According to ML-HSE06, Cs2GeO3 (Pmn21) has an ion-clamped dielectric constant of 2.8.
According to ML-r2SCAN, Na7B5H7C4NO11 (Pmm2) has a high-frequency dielectric constant ε_∞ (r2SCAN) of 2.3.
At the ML-r2SCAN+rVV10 and HSE06 level, BaLaAlSe4 (P21/m) shows an ion-clamped dielectric constant of 5.8.
According to ML-r2SCAN and r2SCAN+rVV10, CsTbCdTe3 (Cmcm) has an ion-clamped dielectric constant of 6.1.